{"compound": "BaThS3", "space_group": "Pnma", "method": "ML-HSE06", "electronic contribution to the dielectric constant": 5.51}
{"compound": "Sr2Fe2O5", "space_group": "R-3", "method": "ML-r2SCAN", "electronic part of the relative permittivity at the r²SCAN level": 4.84}